These calculated values have been blurred a little, so none is exact.

What does approximate r2SCAN (VASP, relaxed) give for the shift of the electron barrier of Se for Si in plane 2 (site 2, with 4 Si as neighbours) at a contact of amorphous Ni0.50Si0.50 on Si, sample 4? about -0.48 eV.
The approximate r2SCAN (VASP, relaxed, force limit: 0.01) number for the shift of the electron barrier of P for Si in plane 1 (site 3, with 2 Ti, 1 Ge and 2 Si as neighbours) at a contact of amorphous Ti0.62(Si,Ge)0.38 on Si0.5Ge0.5, sample 1 is about -0.22 eV.
We consider Sn for Si in plane 4 (site 2, with 4 Si as neighbours) at a contact of amorphous Ti0.33(Si,Ge)0.67 on Si0.5Ge0.5, sample 3, for which the approximate r2SCAN (VASP, relaxed, k points: 4, spin orbit: False) shift of the electron barrier is about 0.14 eV.
The table lists the approximate HSE06 + spin-orbit coupling shift of the electron barrier for sample 2 of the contact of amorphous Mo0.33Si0.67 on silicon with Si replaced by In at plane 2, site 4 (4 Si neighbours) as 0.18 eV.
